Calculated results with some random noise added

{"formula": "monoclinic HfO2", "case": "C on O's site next to N on O's site", "xc": "approximate HSE06", "remark": "C_O–N_O(+7) may not be converged; the host may rearrange around C_O(+6); C_O(+6) may not be converged; a level of C_O–N_O may be missing", "binding energy (positive if they attract) (C_O(+6) + N_O(+1) → C_O–N_O(+7)) [eV]": 0.15}
{"formula": "wurtzite GaN", "case": "Be at a Ga site next to a Sn atom occupying a Ga site", "xc": "approximate HSE06", "binding energy of the neutral pair [eV]": 3.63}
{"formula": "monoclinic ZrO2", "case": "complex of a La_Zr substitution and Ti in place of one Zr atom", "xc": "approximate HSE06", "remark": "the host may rearrange around La_Zr–Ti_Zr(+2); the host may rearrange around La_Zr(+1)", "energy lowering upon pairing, La_Zr(+1) + Ti_Zr(+1) → La_Zr–Ti_Zr(+2) [eV]": 0.32}
{"formula": "4H-SiC", "case": "first-neighbour pair formed by substitutional Si on the C site and a vacancy left by a missing C atom", "xc": "approximate HSE06", "remark": "Si_C–v_C can rearrange into a lower defect", "binding energy (positive if they attract) (Fermi level at mid-gap) [eV]": 1.24}